formula  space group  functional  remark  result
NaTaO3/NaNbO3 interface, coherently strained to (001)-oriented PrScO3  -  an ML model of a dielectric-dependent hybrid with spin–orbit coupling  this method failed a lab check  conduction-band offset (NaNbO3 minus NaTaO3) -0.70 eV
Cd6GeO8  Fm-3m  ML-r2SCAN  -  electron effective mass 0.183 m_e
Cu8SiS6(101) slab  P1  ML-r2SCAN  -  IP 5.07 eV
LiPN2  I-42d  ML-HSE06  -  high-frequency dielectric constant ε∞ 3.92
film of OsLu on amorphous Al2O3  -  ML-r2SCAN  a learned potential made the glass  work per unit area to separate the interface without relaxation 2.96 J/m2
Tl2SbInSe4  Cm  ML-HSE06  -  predicted band-gap energy 1.04 eV
MnCaF6  P-1  ML-r²SCAN and HSE06  -  static dielectric constant κ 6.15
Ta(N) alloy at 900 K  -  ML-r2SCAN  -  free energy of solute segregation to grain boundaries -1.21 eV